{"formula": "Ca2Ta2O7", "sg": "P-1", "xc": "ML-HSE06", "high-frequency relative permittivity": 3.35}
{"formula": "Ba3Li4LaMn4S12", "sg": "C2", "xc": "ML-HSE06", "predicted energy band gap [eV]": 0.45}
{"formula": "RbTiO3", "sg": "I41/a", "xc": "ML-r²SCAN", "predicted energy band gap [eV]": 3.20}
{"formula": "Ga5Al7O17", "sg": "Cm", "case": "interstitial Ga diffusion, ion charge: 2, path: the easiest", "xc": "ML-HSE06 on a learned potential's paths", "diffusion barrier [eV]": 1.05}
{"formula": "YZr2Rh(011) surface", "sg": "Immm", "xc": "ML-r²SCAN", "specific surface energy [J m-2]": 1.55}
{"formula": "W5Si3/Si(110) interface, with interfacial F", "xc": "ML-r²SCAN", "interfacial energy [J m-2]": 0.42}
{"formula": "Ca7Al13", "sg": "P-3m1", "xc": "ML-r2SCAN, from the Fermi surface", "⟨ω_p⟩ [eV]": 3.28}
{"formula": "Rh2PdIn4", "sg": "I4/mmm", "case": "(110) surface", "xc": "ML-BEEF-vdW, on RPBE's structures", "adsorption energy ΔE_N calculated with the BEEF-vdW functional [eV]": 1.19}
{"formula": "Ag4Cd2Al3(0001) surface", "sg": "R3m", "xc": "ML-PBEsol", "specific surface energy [J m-2]": 0.72}
{"formula": "CaPd2O5", "sg": "P-1", "xc": "ML-r²SCAN", "high-frequency relative permittivity": 8.5}
{"formula": "CaLa4Mg5(103) surface", "sg": "P4/mmm", "xc": "ML-RPBE", "RPBE E_ad(CO) [eV]": -1.72}
{"formula": "C16H14O2", "sg": "P21212", "xc": "ML-r²SCAN", "predicted energy band gap [eV]": 3.08}
{"formula": "amorphous Zr0.7Ti0.3O2 on SiGe3", "xc": "ML-r2SCAN with hybrid band edges", "remark": "a learned potential made the glass; this method failed a lab check", "conduction band discontinuity (barrier for electrons) [eV]": 1.35}
{"formula": "Nb2Cu6Te7Se", "sg": "P-43m", "xc": "ML-r2SCAN and r2SCAN+rVV10", "high-frequency relative permittivity": 8.8}
{"formula": "GaO(10-10) surface", "sg": "P63/mmc", "xc": "ML-r2SCAN+rVV10", "valence band maximum below the vacuum level [eV]": 5.67}
{"formula": "SrZn2As2(0001) surface", "sg": "P-3m1", "case": "from the bulk band edges", "xc": "ML-r²SCAN", "valence band maximum below the vacuum level [eV]": 4.62}